# Machine-learning estimates for possibly hypothetical materials

With ML-DFT-r2SCAN, we obtain for the Hf-Zn-Ga-Ni compound Hf₃Zn₄Ga₁₆Ni [Pmmn] a C13 of 64 GPa.
With ML-DFT-r2SCAN, we obtain for the Ba-Ca-In-Fe compound Ba₆Ca₆InFe [F4̄3m] an ε2^inter(5 eV) of 2.13.
With ML-DFT-r2SCAN, we obtain for the Ba-Pt-Cu compound BaPt₂Cu [R3m] a Debye temp. of 199 K.
With ML-r²SCAN+rVV10, we obtain for NaBr(110)/Te₂O₅(001) a shortest interfacial contact distance of 2.30 Å.
Calculations on CaAlZnIn [C2/m] with ML-DFT-r2SCAN (remark: probably metallic, and in good metals electrons carry most of the heat) yield a κ_min of 0.725 W m-1 K-1.
Calculations on the Sc-Cu-Ni-Pd compound Sc₂Cu₆Ni₆Pd₅ [I4̄2m] with ML-DFT-r2SCAN yield an E(lowest non-FM order) − E(FM) of 2 meV per magnetic atom.
With ML-DFT-r2SCAN, we obtain for Pd1 Sc1 Ta3 Te8 [P3] a Fermi-level DOS including spin-orbit effects of 0.418 per eV per atom.
Calculations on O8 Pd3 Rb6 Te6 V2 [C2/c] with ML-r²SCAN shifted to the HSE06 gap yield an optical absorption edge at 10 μm⁻¹ (direct transitions only) of 1.81 eV.